Estimated by a model fitted to DFT

2H-tungsten disulphide, C_W–La_W complex by ML-predicted HSE06 => binding energy (positive if they attract) (between neutral defects) 1.69 eV
tetragonal hafnium orthosilicate (I4₁/amd), Mo_Si–P_Hf complex by estimated HSE06 (remark: shallow levels aren't counted) => transition level above valence band (-1/-3) 5.68 eV
zinc-blende aluminium arsenide, interstitial N diffusion, charge state -3 by surrogate r2SCAN => migration barrier 1.65 eV
2H-tungsten(IV) selenide, Cl_Se–Ga_Se complex by ML-predicted HSE06 => binding energy (positive if they attract) (between neutral defects) 1.44 eV